Output of a DFT surrogate (not first-principles results)

With ML-HSE06, we obtain for Zn2In2Fe2S9 in P21 an ion-clamped dielectric constant of 7.84.
Calculations on Ba6Bi2Te3O18 in Immm with ML-HSE06 yield an ion-clamped dielectric constant of 4.16.